Crystal  Symmetry  System  Functional  Remark  Result
P2O5  P41212  (001) surface, from the bulk band edges  ML-HSE  -  ionization energy 11.29 eV
SrCa₃Hf₂Mo₂O₁₂  C2/c  -  ML-r2SCAN+U and HSE06  -  electronic permittivity 4.70
a-SiO₂–GeO₂–BaO (55 mol% SiO₂, 37 mol% GeO₂, 8 mol% BaO)  -  -  ML-r2SCAN with HSE06's shift  a learned potential made the glass; this method failed a lab check  predicted Tauc gap 5.50 eV
Cu  Fm-3m  dilute As solute  ML-r²SCAN  -  heat of solution from its element 0.36 eV